Q: What does ML-r2SCAN give for WNi$_4$ deposited on GaAs(001)?
A: The energy per unit interface area is 0.91 J/m².

Task: estimate the ML-r2SCAN result for Lu$_3$Si$_5$ deposited on InAlP$_2$(110).
Answer: energy per unit interface area -0.06 J/m²